To the reader: each result here is what a machine-learned model estimates the named functional would give, not a calculation or measurement. Some random noise has been added.

For Ir(001) in contact with TiN(001) across an interface containing 5.0e14 Ti atoms per square centimetre (remark: not checked against measurements), the ML-predicted r²SCAN relaxed interfacial work of separation is 2.0 J m-2.
The ML-predicted r2SCAN+rVV10 number for the relaxed work of separation (impurity left on the energetically preferred surface) of Pd(001) in contact with baddeleyite-type ZrO₂(1̄11) across an interface containing 10.1 C atoms per square nanometre (remark: this method failed a lab check: a work of adhesion's change between two substrates) is 1.1 J m-2.
Here the relaxed work of separation for TiN(001) deposited over H at 0.41 monolayer coverage on B-terminated Ta₂B(001) (remark: this method has passed no lab check, and failed one on pairs that react) is given by ML-predicted r2SCAN+rVV10 as about 1.7 J m-2.
Entry for the Sb(0001)-on-NiSi(011) interface carrying 6.0e14 atoms/cm² of H (remark: this method has passed no lab check, and failed one on pairs that react): ML-predicted r2SCAN+rVV10 relaxed work of adhesion = 0.4 J m-2.
In ML-predicted r²SCAN, the work of separation (relaxed separated slabs minus the joined interface, per unit area, with the impurity on its preferred side) associated with Ti-terminated TiB₂(0001) covered first with Cl at a dose of 6.3e14 cm^-2 and then with Be(0001) (remark: not checked against measurements) is 0.03 J m-2.
The ML-predicted r²SCAN data give the relaxed interfacial work of separation for the NiAl(110)/SrO-terminated SrTiO₃(001) stack with H at 11.0 atoms per nm² between the layers (remark: not checked against measurements) as about 0.5 J m-2.
In the ML-predicted r²SCAN description of Nb(110)/Ta₂C(011̄1) with N at 1/4 monolayer coverage between film and substrate (remark: not checked against measurements), the relaxed separation energy per unit area is 3.3 J m-2.
ML-predicted r²SCAN puts the impurity-modified work of separation for the Pb(111)/Hf-terminated HfB₂(0001) stack with C at a coverage of 1.43 ML between the layers (remark: not checked against measurements) at 0.8 J m-2.
Density functional theory with ML-predicted r2SCAN+rVV10 puts the relaxed film-substrate work of separation for a layer of Tl(0001) on a substrate of LiTaO₃(101̄0) with 4.3e14 N atoms per square centimetre sandwiched between them (remark: this method failed a lab check: a work of adhesion's change between two substrates) at 0.6 J m-2.
